Neural-network predictions.

Calculations on TlGeSe3 (space group Aea2, no. 41) with ML-r2SCAN+rVV10 yield a κL (avg., isotopically pure, 300 K, r2SCAN-BTE) of 0.33 W/mK.
Calculations on amorphous (HfO2)0.655(Al2O3)0.17(SiO2)0.175 with ML-r²SCAN (remark: a learned potential made the glass) yield a zero-frequency dielectric constant of 13.3.
With ML-r²SCAN, we obtain for Tb3As2Te(10-13) surface (space group P-3m1, no. 164) an electron work function of 3.28 eV.
Calculations on Ni66Ca27Mo7 glass with ML-r²SCAN (remark: a learned potential made the glass) yield a mass density ρm of 5.72 g cm⁻³.
Calculations on a dilute Mn solute in palladium with ML-r²SCAN yield an E_sol relative to the pure solute element of -1.64 eV.
With ML-r2SCAN+rVV10 with HSE06 band edges, we obtain for a film of ZrW2(100) [Fd-3m] on Mg3Nb6O11(01-12) [P-3m1] (remark: this method failed a lab check) an n-SBH of 0.46 eV.
With ML-r²SCAN, we obtain for the lithium platinum indium oxide LiPtInO4 (space group P2_1/m, no. 11) an enthalpy of formation of -1.42 eV/atom.
Calculations on the barium radium plutonium oxide Ba2Ra4Pu9O24 (space group Pmn2_1, no. 31) with ML-HSE yield an optical permittivity ε_opt of 4.46.
Calculations on a C dopant on a Sb site in bismuth antimonate (space group Pnna, no. 52) with ML-r2SCAN with HSE06 band edges (remark: further charges may be stable) yield an acceptor ionization energy (0/-) of 1.40 eV.
Calculations on SrSc3TaAl8Ru2 (space group R3m, no. 160) with ML-r²SCAN yield a ħω_p of 2.26 eV.
Calculations on the Sc-Ru-Al compound Sc4RuAl3 (space group P4/mmm, no. 123) with ML-r²SCAN yield a shear elastic modulus of 54 GPa.
Calculations on a dilute Rh solute in magnesium (space group Im-3m, no. 229) with ML-r²SCAN yield an E_sol relative to the pure solute element of -1.06 eV.